According to ML-r²SCAN, Li2CrTi9N12 (Cmmm, #65) has a maximum atomic magnetic moment μ_max of 2.13 μ_B. At the ML-r²SCAN level, Zr2IrZn3 (P63/mmc, #194) shows an ε1 at 633 nm of -2.8.